La$_{0.53}$Mg$_{0.36}$Hf$_{0.11}$O$_{1.38}$ glass by ML-r2SCAN (remark: a learned potential made the glass) => ε(0) 21.4
Ti$_{0.38}$Bi$_{0.38}$Pb$_{0.24}$O$_{1.57}$ glass by ML-r2SCAN (remark: a learned potential made the glass) => ε(0) 26.6
tantalum hafnium aluminum oxynitride glass (Ta$_{0.47}$Hf$_{0.3}$Al$_{0.23}$O$_{0.995}$N$_{0.75}$) by ML-r2SCAN (remark: a learned potential made the glass) => ε(0) 21.2
Bi$_{0.61}$B$_{0.21}$P$_{0.18}$O$_{1.68}$ glass by ML-r2SCAN (remark: a learned potential made the glass) => ε(0) 19.3
Ti$_{0.55}$Mg$_{0.36}$Al$_{0.09}$O$_{1.59}$ glass by ML-r2SCAN (remark: a learned potential made the glass) => ε(0) 19.8
Si$_{0.48}$Ca$_{0.26}$Al$_{0.26}$O$_{1.61}$ glass by ML-r2SCAN (remark: a learned potential made the glass) => ε(0) 7.14
amorphous Zn30Ga29Cr22In19 oxide by ML-r2SCAN (remark: a learned potential made the glass) => ε(0) 13.9
Ga$_{0.32}$Ge$_{0.28}$S$_{0.25}$P$_{0.15}$ glass by ML-r2SCAN (remark: a learned potential made the glass) => ε(0) 16.5
P$_{0.35}$Te$_{0.27}$Ti$_{0.22}$As$_{0.16}$ glass by ML-r2SCAN (remark: a learned potential made the glass) => ε(0) 24.1
Si$_{0.76}$Ga$_{0.21}$Zn$_{0.03}$O$_{x}$ glass by ML-r2SCAN (remark: a learned potential made the glass) => ε(0) 4.82
amorphous Ge11Sb14Te28Se47 by ML-r2SCAN (remark: a learned potential made the glass) => ε(0) 19.6
ZnMgO$_{x}$ glass (Zn:Mg = 82:18) by ML-r2SCAN (remark: a learned potential made the glass) => ε(0) 11.4
Ga$_{0.55}$In$_{0.2}$Si$_{0.13}$Ge$_{0.12}$O$_{1.62}$ glass by ML-r2SCAN (remark: a learned potential made the glass) => ε(0) 10.7
Si$_{0.66}$Al$_{0.34}$O$_{1.83}$ glass by ML-r2SCAN (remark: a learned potential made the glass) => ε(0) 4.77
Zn$_{0.38}$Al$_{0.22}$Sn$_{0.23}$In$_{0.17}$O$_{1.42}$ glass by ML-r2SCAN (remark: a learned potential made the glass) => ε(0) 13.3
amorphous W20In22Se58 by ML-r2SCAN (remark: a learned potential made the glass) => ε(0) 17.4
H$_{0.45}$C$_{0.31}$Bi$_{0.16}$O$_{0.08}$ glass (2.129 g/cc) by ML-r2SCAN (remark: a learned potential made the glass) => ε(0) 13.1
aluminum yttrium hafnium oxynitride glass (Al$_{0.69}$Y$_{0.2}$Hf$_{0.11}$O$_{1.291}$N$_{0.176}$) by ML-r2SCAN (remark: a learned potential made the glass) => ε(0) 12.1
Sn$_{0.49}$Zr$_{0.36}$Si$_{0.15}$O$_{x}$ glass by ML-r2SCAN (remark: a learned potential made the glass) => ε(0) 15.1
silicon tungsten hafnium oxynitride glass (Si$_{0.64}$W$_{0.19}$Hf$_{0.17}$O$_{1.333}$N$_{0.571}$) by ML-r2SCAN (remark: a learned potential made the glass) => ε(0) 8.5
Pb$_{0.87}$Zr$_{0.13}$O$_{x}$ glass by ML-r2SCAN (remark: a learned potential made the glass) => ε(0) 20.0
Ti$_{0.7}$Hf$_{0.3}$O$_{x}$ glass by ML-r2SCAN (remark: a learned potential made the glass) => ε(0) 26.6
amorphous Si51Se42S7 by ML-r2SCAN (remark: a learned potential made the glass) => ε(0) 7.9
Se$_{0.35}$Ag$_{0.33}$Ta$_{0.28}$S$_{0.04}$ glass by ML-r2SCAN (remark: a learned potential made the glass) => ε(0) 19.5
hafnium aluminum oxynitride glass (Hf$_{0.51}$Al$_{0.49}$O$_{0.77}$N$_{0.656}$) by ML-r2SCAN (remark: a learned potential made the glass) => ε(0) 17.0
amorphous In40Ge31Ga21Zn8 oxide by ML-r2SCAN (remark: a learned potential made the glass) => ε(0) 12.4
Se$_{0.84}$Si$_{0.12}$Ge$_{0.04}$ glass by ML-r2SCAN (remark: a learned potential made the glass) => ε(0) 7.09
tungsten boron zirconium oxynitride glass (W$_{0.55}$B$_{0.27}$Zr$_{0.18}$O$_{2.238}$N$_{0.118}$) by ML-r2SCAN (remark: a learned potential made the glass) => ε(0) 10.0
Te$_{0.4}$In$_{0.26}$Ge$_{0.18}$Se$_{0.16}$ glass by ML-r2SCAN (remark: a learned potential made the glass) => ε(0) 22.6
amorphous Al48Ge25Si23Sr4 oxide by ML-r2SCAN (remark: a learned potential made the glass) => ε(0) 7.04
amorphous Ge43P28Se29 by ML-r2SCAN (remark: a learned potential made the glass) => ε(0) 20.0
Zn$_{0.34}$Si$_{0.31}$W$_{0.19}$Mg$_{0.16}$O$_{1.69}$ glass by ML-r2SCAN (remark: a learned potential made the glass) => ε(0) 8.7